Predictions of a model fitted to DFT for known or invented materials (not simulated directly):

Q: What does ML-r2SCAN+rVV10 with HSE06 band edges give for rhodium(001) on top of orthorhombic perovskite-type calcium zirconate (001)?
A: The electron Schottky barrier is 2.27 eV.